Learned estimates of DFT results for possibly hypothetical materials:

Compound  Symmetry  Case  Method  Remark  Result
SrMg5As4  P-3m1  Mg vacancy, in the growth that favours it most  ML-r2SCAN with HSE06 band edges  further charges may be stable  formation energy with Fermi level in mid gap 0.59 eV
vanadium disulfide/monolayer tungsten disulfide contact  -  -  ML-r2SCAN+rVV10  -  unrelaxed work of separation 0.32 J/m²
Br1 Cd2 P1 Se2 Zn2  P2221  -  ML-r2SCAN  -  mean electron effective mass 0.152 m_e
Ta7NbRu8Rh8O48  P21  -  ML-r2SCAN  -  mean electron effective mass 3.9 m_e
Hf1 Li8 O6  P63cm  -  ML-HSE06  -  static dielectric constant 8.9
Pt9 Sb1 Si5 Sr2  C2  -  ML-PBEsol  -  bulk modulus 143 GPa
K1 Mo1 Na1 S4  P21/m  at 300 K  ML-r2SCAN  -  isotopically pure lattice thermal conductivity 0.51 W/(m K)
Mo3 Sc1  Immm  -  ML-r2SCAN  -  plasma frequency 5.38 eV